1. Ni5ZnS [P4/mmm]: ML-r²SCAN mean sound speed 3.6 km s⁻¹